Neural-network predictions for real and hypothetical materials (not calculations).

Ba5(PO4)3Br in P63/m was studied in ML-HSE06 hybrid DFT, where its high-frequency polarizability α∞ equals 35 Å³ per formula unit.
Within ML-HSE06 hybrid DFT, Ba2GeSe3 in #71 is found to have a high-frequency polarizability α∞ of 31 Å³ per formula unit.